At the ML-r2SCAN+rVV10 with HSE06 band edges level, Sn on Sb's site in SbIn3S6 [P21/m] (in the growth that favours it most) (remark: further charges may be stable) shows a ΔH$_{f}$ (E$_{F}$ = E$_{VBM}$ + E$_{g}$/2) of 0.3 eV.
According to ML-r²SCAN, rhombohedral B2 O9 W2 [R32] (remark: without LO-TO splitting) has a highest optical phonon frequency at Γ of 1374 cm⁻¹.